Surrogate-model predictions

Task: estimate the ML-r2SCAN+rVV10 result for P4/mmm NbIr(110) on P4/nmm BiOCl(001) (remark: this method failed a lab check: work of separation).
Answer: work of separation 1.1 J/m²